This document contains no calculations or measurements, only machine-learned estimates of what each named method would give. Some random noise has been added.

The entry for substitutional Sn on the Ga site and interstitial Sc on neighbouring sites in In0.5Ga0.5As, with In and Ga in alternate (001) planes (the real alloy is mostly random) records the ML-predicted HSE06 association energy (energy released on pairing, with all species neutral) as -0.02 eV.
Here the pairwise binding energy for the Pt-on-Hf substitution and a single Hf vacancy in adjacent positions in the Hf0.5Zr0.5O2 in hafnia's polar orthorhombic form, with Hf and Zr in alternate (001) planes lattice (remark: all defects neutral) is given by ML-predicted HSE06 as 0.3 eV.
Applied to Zn substituting for Zr and N at a site normally held by O in adjacent positions in the ZrSiO4 lattice, ML-predicted HSE06 gives the binding energy (drop in energy from two distant neutral defects to one neutral pair) as 1.2 eV.
According to ML-predicted HSE06, the pair binding energy (energy of the isolated neutral defects minus that of the neutral pair) for a single S atom replacing O in the first coordination shell of N at a site normally held by O in θ-Al2O3 equals 0.3 eV.
The ML-predicted HSE06 data give the complex binding energy (sum of the two neutral formation energies minus that of the neutral pair) for Nb occupying one B site with interstitial Na as its nearest neighbour in BN (F-43m) as about 0.3 eV.
What does ML-predicted HSE06 give for the defect-defect binding energy of SrTiO3 with the N interstitial sitting right next to the Cl-on-O substitution (remark: all defects neutral)? 2.39 eV.
For one Sr atom in place of a host Al atom immediately neighbouring one H atom in an interstitial position in zinc-blende AlAs, the defect binding energy (pair and separate parts all uncharged, positive means bound) expected from ML-predicted HSE06 is 2.3 eV.
In this work, the pair binding energy (energy of the isolated neutral defects minus that of the neutral pair) for Ni at a site normally held by Ga and a vacancy on the Ga sublattice side by side in In0.5Ga0.5As, with In and Ga in alternate (001) planes (the real alloy is mostly random) at the ML-predicted HSE06 level is -0.05 eV.
At the ML-predicted HSE06 level, the pair binding energy for a single Pd interstitial directly beside the Au interstitial in Y2O3 (Ia-3) (remark: all defects neutral) is 3.93 eV.
For the pair dissociation energy (energy needed to split the neutral pair into isolated neutral defects) for the Ti_Si substitutional defect and the As-on-C substitution on neighbouring sites in SiC (P63mc), the ML-predicted HSE06 value is 0.5 eV.
ML-predicted HSE06 predicts the neutral-state binding energy for In0.5Ga0.5As, with In and Ga in alternate (001) planes (the real alloy is mostly random) with the vanadium-on-In substitution sitting right next to Ni occupying one In site to be 0.1 eV.
Entry for a single W atom replacing La adjacent to a single Bi atom replacing O in La2O3 (P-3m1): ML-predicted HSE06 binding energy (neutral pair relative to its separate neutral parts, positive if bound) = 1.85 eV.
